Neural-network predictions for possibly hypothetical materials (not calculations):

Bi (0001) on a baddeleyite-type ZrO2 (001) substrate | ML-r2SCAN+rVV10 (remark: this method failed a lab check) | separation work 0.41 J m⁻²